Machine-learning estimates, not calculations

GaSb, pair made of a Mg substitutional on Ga and an Ag substitutional on Ga (Mg_Ga–Ag_Ga); surrogate HSE; binding energy (positive = bound) for neutral pair from neutral constituents: 0.13 eV
HfZrO4 in Pc, Re migration by the interstitial mechanism, ordered ferroelectric, charge +3; estimated HSE; migration barrier: 2.6 eV
ZnO, Co interstitial migration, triply positive; ML-r²SCAN; migration barrier: 1.31 eV
GaN, pair made of Ni in an interstitial position and a B substitutional on Ga (Ni_i–B_Ga); estimated HSE (remark: shallow levels aren't counted); double donor level (2+/+) above Ev: 1.06 eV
NiSi2 in Fm-3m, diffusion of Si-site Ga via Si vacancies, fluorite-type; ML-predicted r²SCAN; migration barrier: 1.76 eV
alpha-Al2O3 in R-3c, Mg on Al's site next to Sn on Al's site; ML-predicted HSE (remark: shallow levels aren't counted); transition level (0/2-) above Ev: 6.26 eV
diamond-cubic Ge in Fd-3m, B on Ge's site next to Cu on Ge's site; surrogate HSE; binding energy (positive = bound) for B_Ge^{-} + Cu_Ge^{-} + 2 h⁺ → (B_Ge-Cu_Ge)^{0}: -0.07 eV
h-BN in P63/mmc, Sn on B's site next to Zr on B's site; ML-predicted HSE (remark: shallow levels aren't counted); acceptor level (0/-) above Ev: 4.36 eV
GaP, Re interstitial migration, singly negative; ML-predicted r²SCAN; migration barrier: 1.15 eV
Si2N2O in Cmc2_1, pair made of Na in an interstitial position and a Sr substitutional on Si (Na_i–Sr_Si); estimated HSE; binding energy (positive = bound) for neutral pair from neutral constituents: 5.62 eV
monoclinic HfO2, pair made of Li in an interstitial position and a Nb substitutional on Hf (Li_i–Nb_Hf); estimated HSE; binding energy (positive = bound) for Fermi level at the host's own trapped hole's level: -0.09 eV
InGaZnO4 in P2/m, Na on Ga's site next to P on Zn's site, an ordered alloy; ML-estimated HSE; binding energy (positive = bound) for Na_Ga^{-} + P_Zn^{3+} → (Na_Ga-P_Zn)^{2+}: 1.54 eV
α-quartz SiO2 in P3_221, pair made of Cr in an interstitial position and a Be substitutional on Si (Cr_i–Be_Si); surrogate HSE; binding energy (positive = bound) for neutral pair from neutral constituents: 6.92 eV
monoclinic Ga2O3, pair made of the O self-interstitial and a W substitutional on Ga (O_i–W_Ga); ML-predicted HSE (remark: shallow levels aren't counted); acceptor level (0/-) above Ev: 3.37 eV
4H-SiC in P6_3mc, pair made of N in an interstitial position and a Sc substitutional on Si (N_i–Sc_Si); surrogate HSE; binding energy (positive = bound) for EF at the VBM: 1.35 eV
TiSi2 in Fddd, Ru migration by the vacancy mechanism, C54, on Si's site, paired with a vacancy of Si; ML-r²SCAN; migration barrier: 1.41 eV
AlN, pair made of a N vacancy and a P substitutional on Al (V_N–P_Al); ML-HSE; binding energy (positive = bound) for P_Al^{0} + V_N^{+} → (P_Al-V_N)^{+}: 1.98 eV
zircon-type ZrSiO4, pair made of the Si self-interstitial and K in an interstitial position (Si_i–K_i); estimated HSE; binding energy (positive = bound) for EF at midgap: -0.99 eV
zinc-blende SiGe in F-43m, O on Ge's site next to Sn on Si's site, an ordered alloy; ML-HSE; binding energy (positive = bound) for O_Ge^{0} + Sn_Si^{0} → (O_Ge-Sn_Si)^{0}: 0.99 eV
CuAu-I ordered InGaAs2, pair made of a La substitutional on Ga and a K substitutional on In (La_Ga–K_In), alloy in an ordered configuration; surrogate HSE; binding energy (positive = bound) for K_In^{0} + La_Ga^{0} → (K_In-La_Ga)^{0}: 0.15 eV
rutile GeO2, pair made of a W substitutional on Ge and a P substitutional on O (W_Ge–P_O); surrogate HSE (remark: shallow levels aren't counted); triple donor level (3+/2+) above Ev: 0.82 eV
MgO in Fm-3m, C on O's site next to La on Mg's site; ML-HSE (remark: shallow levels aren't counted); double donor level (2+/+) above Ev: 1.95 eV
GaAs, pair made of a Sc substitutional on Ga and an O substitutional on As (Sc_Ga–O_As); estimated HSE; binding energy (positive = bound) for EF at midgap: 0.75 eV
NiSi in Pnma, Cu migration by the vacancy mechanism, orthorhombic, on Si's site, paired with a vacancy of Si; surrogate r²SCAN; migration barrier: 1.66 eV